Task: estimate the ML-r2SCAN+rVV10 result for melt-quenched amorphous Se₄₁Ge₃₅As₁₈Te₆ (remark: a learned potential made the glass).
Answer: gravimetric density 4.69 g/cm3